Estimated by a model fitted to DFT

film of CeO₂(111) (Fm3̄m) on Nd₂O₂S(0001) (P3̄m1) by ML-estimated r²SCAN+rVV10 => work of separation per unit area 2.34 J m⁻²
film of Na(110) (Im3̄m) on Rh₂S₃(010) (Pbcn) by ML-estimated r²SCAN+rVV10 (remark: this method failed a lab check: work of separation) => work of separation per unit area 1.6 J m⁻²
film of TaC(100) (Fm3̄m) on Cu₃Au(100) (Pm3̄m) by ML-estimated r²SCAN+rVV10 => work of separation per unit area 2.67 J m⁻²
film of Ba₃SnO(111) (Pm3̄m) on PtSe₂(0001) (P3̄m1) by ML-estimated r²SCAN+rVV10 => work of separation per unit area 1.43 J m⁻²
Ba(110) on NiSi2(110) (fluorite structure) by ML-estimated r²SCAN+rVV10 (remark: this method has passed no lab check, and failed one on pairs that react) => interface separation energy 1.93 J m⁻²
film of Pd₂Ge(101̄0) (P6̄2m) on Ni(111) (Fm3̄m) by ML-estimated r²SCAN+rVV10 => work of separation per unit area 3.46 J m⁻²
film of AlB₂(101̄1) (P6/mmm) on Ge₂Sb₂Te₅(0001) (P3̄m1) by ML-estimated r²SCAN+rVV10 (remark: this method failed a lab check: work of separation) => work of separation per unit area 0.39 J m⁻²
I4/mcm W5Si3(110) on P42/nmc Nb4O5(100) by ML-estimated r²SCAN+rVV10 => work of separation per unit area 3.76 J m⁻²
R-3m RbErO2(0001) on P63mc CdBr2(0001) by ML-estimated r²SCAN+rVV10 => work of separation per unit area 0.23 J m⁻²
film of Ba₂In₂O₅(100) (Ima2) on AlO₂H(100) (Pnma) by ML-estimated r²SCAN+rVV10 => work of separation per unit area 1.34 J m⁻²
film of InGaSb₂(112) (P4̄m2) [zincblende (110)] on CaCl₂(110) (Pnnm) by ML-estimated r²SCAN+rVV10 => work of separation per unit area 0.24 J m⁻²
film of CsICl₂(101̄1) (R3̄m) on CdS(101̄0) (P6₃mc) by ML-estimated r²SCAN+rVV10 => work of separation per unit area 0.49 J m⁻²